Crystal; Space group; Functional; Estimated E_gap [eV]
Ti2LiNa2B6; P-3m1; ML-HSE06; 0.00